# Neural-network predictions for materials that may not exist

Q: What does ML-r2SCAN+rVV10, from the Fermi surface give for Sn4VSe7 [P-3m1]?
A: The mean plasma frequency is 1.75 eV.

Q: What does an ML model of the study of adsorption in HSE06+D4 (starting from r2SCAN's structures) give for the (10-12) facet of silicon carbide (SiC) [P6₃mc, no. 186]?
A: The adsorption energy of H by HSE06+D4 is -1.28 eV.